Surrogate-model predictions

At the ML-r2SCAN+rVV10 level, a cubic HoS(100)/orthorhombic TiSi(110) junction shows a work of interfacial separation of 1.46 J/m2.
According to ML-r2SCAN+rVV10, I-42m Cu2CdSiTe4(001) on F-43m CdS(100) has a work of interfacial separation of 1.18 J/m2.
According to ML-r2SCAN+rVV10, a hexagonal YB2(10-10)/cubic LaPt2(111) junction has a work of interfacial separation of 3.66 J/m2.
According to ML-r2SCAN+rVV10, P21/m NbSe3(10-1) on P63mc CdSe(11-20) (remark: this method failed a lab check: work of separation) has a work of interfacial separation of 0.27 J/m2.
At the ML-r2SCAN+rVV10 level, P63/mmc Tc(0001) on P63/m Nb3Se4(10-10) shows a work of interfacial separation of 1.94 J/m2.
At the ML-r2SCAN+rVV10 level, an orthorhombic CuTe(001)/cubic CoGa(110) junction shows a work of interfacial separation of 1.12 J/m2.
According to ML-r2SCAN+rVV10, a hexagonal Os(10-11)/cubic Ni(111) junction has a work of interfacial separation of 5.47 J/m2.
At the ML-r2SCAN+rVV10 level, a trigonal HfSe2(0001)/hexagonal BaAgP(0001) junction shows a work of interfacial separation of 0.61 J/m2.
According to ML-r2SCAN+rVV10, Pbam PbZrO3(001) on P4/nmm PbClF(001) has a work of interfacial separation of 1.01 J/m2.
According to ML-r2SCAN+rVV10, a tetragonal NbIr(110)/tetragonal Cu2S(100) junction (remark: this method failed a lab check: work of separation) has a work of interfacial separation of 2.23 J/m2.
According to ML-r2SCAN+rVV10, Im-3m Ta(111) on Fm-3m Rb2PtCl6(111) (remark: this method failed a lab check: work of separation) has a work of interfacial separation of 1.77 J/m2.
According to ML-r2SCAN+rVV10, a cubic HgF2(111)/tetragonal Sr4P2O(110) junction has a work of interfacial separation of 2.33 J/m2.
At the ML-r2SCAN+rVV10 level, Pm-3m TbMg(110) on Fm-3m Rh(100) shows a work of interfacial separation of 4.56 J/m2.
At the ML-r2SCAN+rVV10 level, a cubic YAg(100)/tetragonal Ba2OTe(001) junction (remark: this method failed a lab check: work of separation) shows a work of interfacial separation of 0.64 J/m2.
According to ML-r2SCAN+rVV10, a cubic GaAs(100)/orthorhombic CaSnO3(010) junction has a work of interfacial separation of 1.56 J/m2.
At the ML-r2SCAN+rVV10 level, Pa-3 MgTe2(100) on Fm-3m YN(100) shows a work of interfacial separation of 0.58 J/m2.